Formula; Space group; System; Functional; Remark; Result
Ag3Sb contact on 3C-SiC(110); -; -; ML-r2SCAN with HSE06 band edges; this method failed a lab check; Schottky barrier height for electrons 0.60 eV
Hf1 O6 Te2; P2_1/c; -; ML-DFT-r2SCAN; -; electronic contribution to the dielectric constant from r2SCAN 3.83
Mg1 Nb2 P2 S11; Fddd; -; ML-GW (G0W0@r2SCAN); -; estimated E_g 2.58 eV
a-Al2O3 covered by crystalline V3WN4, interfacial oxygen 7 nm⁻²; -; -; ML-DFT-r2SCAN; "a learned potential made the glass; this method failed a lab check"; effective work function of the metal on the dielectric 6.06 eV
NiAs-type TiS(0001) surface; -; -; ML-r2SCAN+rVV10; -; E_surf 1.82 J/m^2
β-(AlxSc1−x)2O3 (x = 0.375)/β-Al0.75In0.5Ga0.75O3 heterojunction on β-Ga2O3(010); -; -; an ML model of a dielectric-dependent hybrid+SOC; this method failed a lab check; conduction-band offset (β-Al0.75In0.5Ga0.75O3 minus β-Al0.75Sc1.25O3) -1.74 eV
amorphous Ga11As6Te73S10; -; -; ML-r2SCAN+D3; a learned potential made the glass; per-atom formation energy -0.04 eV/atom
RhV3O9; C2/c; -; ML-DFT-r2SCAN; -; effective mass of electrons 1.54 m0
Ag3 Cl1 F5; C2/m; -; ML-DFT-r2SCAN; without LO-TO splitting; highest phonon wavenumber at q = 0 (without LO–TO splitting) 468 cm-1
R-3m Ba3Nb2O8(01-12) on P63/mmc MoTe2(0001); -; -; ML-r2SCAN+rVV10; this method failed a lab check; ideal work of separation 0.33 J/m^2
non-crystalline (Y2O3)0.43(Al2O3)0.36(Ta2O5)0.21; -; -; ML-r2SCAN+rVV10; a learned potential made the glass; energy of formation ΔE_f -3.48 eV/atom
amorphous SiO2/HfO2 stack with an oxide layer whose cations are 75% tellurium and 25% molybdenum; -; -; ML-DFT-r2SCAN; "a learned potential made the glass; this method failed a lab check; the HfO2 is largely crystalline"; threshold voltage shift -0.792 V
Ge11 S24 Zr1; P2; -; ML-r2SCAN+rVV10; -; G-modulus 15.2 GPa
Mo1 N4 W1; C2; -; ML-DFT-r2SCAN; -; E_form -0.28 eV/atom
a-HfSiO4 covered by largely disordered MoTl, interfacial oxygen 7 nm⁻²; -; -; ML-DFT-r2SCAN; "a learned potential made the glass; this method failed a lab check"; effective work function of the metal on the dielectric 4.86 eV
Au2 Ir5 Mo1 Pd2; P1; -; ML-r2SCAN+rVV10; -; estimated E_g 0.00 eV
WS2 monolayer–a-La0.9Ca0.1O1.45 interface; -; -; ML-r2SCAN with hybrid band edges; "a learned potential made the glass; this method failed a lab check"; conduction-band offset (La0.9Ca0.1O1.45 minus WS2) 3.42 eV
non-crystalline Al0.74Sc0.19Zr0.07O1.14N0.27; -; -; ML-r2SCAN+rVV10; a learned potential made the glass; volumetric mass density 3.45 g/cm³
Cd1 Hf1 P2; I-42d; Li atom occupying a Cd lattice site (Li_Cd); ML-DD-RSH-CAM; further charges may be stable; (-1/0) acceptor level above the valence band 0.10 eV
CsLi2InS3; Pnma; -; ML-HSE06+D3; -; estimated E_g 3.63 eV
C4 F15 Ru1; R-3c; -; ML-r2SCAN+U; -; hole effective mass 35 m0
Cu(001) on Li2SiO3(100) (lithium metasilicate structure); -; -; ML-r2SCAN+rVV10 with HSE06 band edges; -; Schottky barrier height for electrons 3.16 eV
amorphous As26Ga12Te62; -; -; ML-r2SCAN+D3; a learned potential made the glass; per-atom formation energy 0.00 eV/atom
YGe3(010) [Cmcm]/CuAlTe2(103) [I-42d] interface; -; -; ML-r2SCAN+rVV10; this method failed a lab check; ideal work of separation 1.49 J/m^2
Ca2ScGaO5; Ima2; -; ML-DFT-r2SCAN; -; effective mass of electrons 0.52 m0
amorphous S54Hf46 oxide; -; -; ML-r2SCAN+rVV10; a learned potential made the glass; energy of formation ΔE_f -2.68 eV/atom
Ba5 Hg6 Mg4 S15(110) surface; F-43m; -; an ML model of the study of adsorption in HSE06 (starting from r2SCAN's structures); -; O adsorption energy (HSE06) 1.36 eV
Pmmn RuB2(001) on P21/c ZnAs2(010); -; -; ML-r2SCAN+rVV10; this method failed a lab check; ideal work of separation 1.84 J/m^2
monolayer BiOI on RuAl(110); -; -; ML-r2SCAN+rVV10; -; energy per unit area to separate the interface into unrelaxed slabs 0.70 J/m^2
Se8 V9(10-11) surface; R3; -; ML-DFT-r2SCAN; -; r²SCAN adsorption energy of OH -1.05 eV
a-ZrO2 covered by largely disordered Al3Cd, interfacial oxygen 7 nm⁻²; -; -; ML-DFT-r2SCAN; "a learned potential made the glass; this method failed a lab check"; effective work function of the metal on the dielectric 3.52 eV
Bi2 Ca2 S5; P-3m1; T = 300 K; ML-r2SCAN+rVV10; -; κ_L (isotopically pure) 3.3 W m⁻¹ K⁻¹